W(Se2O5)(SeO4) in Cc / ML-r2SCAN / conduction-band effective mass 2.4 m0
AuCuAl₁₀S₁₆ in P4̄m2 / ML-r2SCAN / conduction-band effective mass 0.5 m0
Na6O(TeO4)2 in Fm-3m / ML-r2SCAN / conduction-band effective mass 0.5 m0
Sr₂Mn₂O₂SeS in P3m1 / ML-r2SCAN / conduction-band effective mass 0.8 m0
Sr₃LaMn₂Co₂N₁₂ in P1̄ / ML-r²SCAN+U / conduction-band effective mass 3 m0
Nd₄N₂Se₃ in C2/c / ML-r2SCAN / conduction-band effective mass 1.0 m0
ordered Sr₀.₅Ca₀.₅TiGeO₅ in P2₁ / ML-r2SCAN / conduction-band effective mass 1.6 m0
SnMoO₄F₂ in P2₁/m / ML-r²SCAN+rVV10 / conduction-band effective mass 1.8 m0
CsCr(SO4)2 in C2/m / ML-r²SCAN+U / conduction-band effective mass 8 m0
Cs₃Lu₂Cl₉ in R3̄c / ML-r²SCAN+rVV10 / conduction-band effective mass 3 m0
CaNpS₃ in Pnma / ML-r²SCAN+rVV10 / conduction-band effective mass 4 m0
Ba2ZnSbP in Pnma / ML-r²SCAN+rVV10 / conduction-band effective mass 0.7 m0